1. 2L-V2Se: ML-r2SCAN+rVV10 (remark: this method failed a lab check) work of adhesion 0.49 J m-2
2. bilayer GeS: ML-r2SCAN+rVV10 (remark: this method failed a lab check) work of adhesion 0.46 J m-2
3. 2L-LiGaP2S6: ML-r2SCAN+rVV10 (remark: this method failed a lab check) work of adhesion 0.24 J m-2
4. 2L-Ta2AgS4: ML-r2SCAN+rVV10 (remark: this method failed a lab check) work of adhesion 0.40 J m-2